Estimated by a model fitted to DFT

Within ML-predicted HSE, a vacancy of Al next to interstitial vanadium (V, which isn't a vacancy) in alpha-Al2O3 (R-3c) (remark: shallow levels aren't counted) is found to have a transition level ε(+/0) measured from the VBM of 1.78 eV.
Within ML-HSE, the Fe-I pair (Fe_Mg–I_O) in magnesium monoxide (remark: shallow levels aren't counted) is found to have a transition level ε(2+/+) measured from the VBM of 2.76 eV.
The Cd-Li pair (Cd_Hf–Li_i) in m-hafnium(IV) oxide was studied in ML-predicted HSE (remark: shallow levels aren't counted), where its transition level ε(+/0) measured from the VBM equals 0.83 eV.
Within ML-predicted HSE, the Cl-vacancy pair (Cl_C–V_Si) in zinc-blende carborundum (remark: shallow levels aren't counted) is found to have a transition level ε(0/−) measured from the VBM of 2.23 eV.
Within surrogate HSE, the Se-vacancy pair (Se_N–V_Al) in aluminium nitride (remark: shallow levels aren't counted) is found to have a transition level ε(−/2−) measured from the VBM of 2.67 eV.
Re on Hf's site next to W on Hf's site in HfZrO4 (Pc) (an ordered alloy) was studied in ML-HSE (remark: shallow levels aren't counted), where its transition level ε(0/−) measured from the VBM equals 4.43 eV.
The F-N pair (F_i–N_i) in gallium mononitride was studied in ML-HSE (remark: shallow levels aren't counted), where its transition level ε(0/−) measured from the VBM equals 2.5 eV.
Within surrogate HSE, interstitial Mn next to interstitial O in diamond cubic Si (Fd-3m) (remark: shallow levels aren't counted) is found to have a transition level ε(2+/+) measured from the VBM of 0.2 eV.